1. trigonal CsK2Ho(PO4)2 (P-3m1), antimony on the oxygen site: ML-HSE06 hybrid DFT (remark: further charges may be stable; 4f levels left out) acceptor level (0/-) below Ec 3.1 eV
2. orthorhombic Ca2YGaSe5 (Cmc21), scandium on the gallium site: ML-r²SCAN+rVV10 with HSE06 band edges (remark: further charges may be stable) acceptor level (0/-) below Ec 0.0 eV
3. orthorhombic SrP10 (Cmc21), oxygen on the phosphorus site: ML-r²SCAN with HSE06 band edges (remark: further charges may be stable) acceptor level (0/-) below Ec 0.8 eV
4. hexagonal SnS2 (P63mc), antimony on the tin site: ML-r²SCAN+rVV10 with HSE06 band edges (remark: further charges may be stable) acceptor level (0/-) below Ec 0.3 eV
5. ZnTa2O6 (Pbcn), C on O's site: ML-HSE06 hybrid DFT (remark: further charges may be stable) acceptor level (0/-) below Ec 2.0 eV
6. CaMgGe (Pnma), interstitial H: ML-DD-RSH-CAM (remark: further charges may be stable) acceptor level (0/-) below Ec 0.2 eV
7. trigonal GeSi8C9 (P3m1), vacant silicon site: ML-r²SCAN with HSE06 band edges (remark: further charges may be stable) acceptor level (0/-) below Ec 1.0 eV
8. tetragonal BaTe3 (P-421m), nitrogen on the tellurium site: ML-DD-RSH-CAM (remark: further charges may be stable) acceptor level (0/-) below Ec 0.9 eV
9. InSe (R3m), I on Se's site: ML-r²SCAN+rVV10 with HSE06 band edges (remark: further charges may be stable) acceptor level (0/-) below Ec 0.0 eV
10. cubic Gd6CoPd7Cl17 (Fm-3m), vacant chlorine site: ML-HSE06 hybrid DFT (remark: further charges may be stable) acceptor level (0/-) below Ec 0.4 eV
11. Ruddlesden-Popper K3Zn2F7, sulfur on the fluorine site: ML-HSE06 hybrid DFT (remark: further charges may be stable) acceptor level (0/-) below Ec 3.5 eV
12. ZrO2 (Pca21), Cr on Zr's site: ML-r²SCAN with HSE06 band edges (remark: further charges may be stable) acceptor level (0/-) below Ec 3.7 eV
13. trigonal GeSe2 (P3221), manganese on the germanium site: ML-HSE06 hybrid DFT (remark: further charges may be stable) acceptor level (0/-) below Ec 1.5 eV
14. SnF4 (I4/mmm), F vacancy: ML-HSE06 hybrid DFT (remark: further charges may be stable) acceptor level (0/-) below Ec 1.0 eV
15. CaSi4C4 (R-3m), Sc on C's site: ML-r²SCAN with HSE06 band edges (remark: further charges may be stable) acceptor level (0/-) below Ec 0.4 eV
16. tetragonal ZnGa2SiAs4 (I-42m), lithium on the zinc site: ML-r²SCAN with HSE06 band edges (remark: further charges may be stable) acceptor level (0/-) below Ec 1.7 eV